Within ML-r²SCAN+rVV10, the (100) surface of BiSbSe2S2 (space group Cmc21) is found to have a surface energy per unit area of 0.23 J/m^2.
Within ML-r²SCAN with HSE06 band edges, a N atom occupying an O lattice site (N<sub>O</sub>) in ScNbO<sub>4</sub> (space group Pnc2) (remark: further charges may be stable) is found to have a (+/0) donor level above the valence band of 1.76 eV.